# Properties predicted by machine learning for real and hypothetical materials (not calculations)

We ran ML-r2SCAN+rVV10 on a learned potential's paths on Ra migration by the interstitial mechanism in RaSe (Fm-3m) (charge: 2, path: the easiest) and found that its migration energy barrier is 0.70 eV. We ran ML-HSE06 on a learned potential's paths on O diffusion via vacancies in pyrochlore Lu₂O₇Rh₂ (ion charge: -2, path: the easiest) and found that its migration energy barrier is 0.81 eV. When O diffusion via vacancies in rubidium oxide Rb₆O (P6₃/m, hexagonal) (path: the easiest) is calculated with ML-r2SCAN+U on a learned potential's paths, the migration energy barrier is 1.13 eV. We ran ML-HSE06 on a learned potential's paths on Sc migration by the vacancy mechanism in ScAsO4 (C2/m) (charge: 3, path: the easiest) and found that its migration energy barrier is 1.57 eV. We ran ML-r2SCAN on a learned potential's paths on Mo migration by the vacancy mechanism in Mo2N (Pbcn) (path: the easiest) and found that its migration energy barrier is 2.22 eV. We ran ML-r2SCAN+rVV10 on a learned potential's paths on Y diffusion via vacancies in yttrium telluride YTe₃ (Cmcm, orthorhombic) (path: the easiest) and found that its migration energy barrier is 1.87 eV. When Li diffusion via vacancies in rubidium lithium niobium sulfide Rb₂LiNbS₄ (P1̄, triclinic) (ion charge: 1, path: the easiest) is calculated with ML-HSE06 on a learned potential's paths, the migration energy barrier is 0.62 eV. We ran ML-HSE06 on a learned potential's paths on Se diffusion via vacancies in Ir₂Se₃Si₃ (R3̄, rhombohedral) (path: the easiest) and found that its migration energy barrier is 2.31 eV.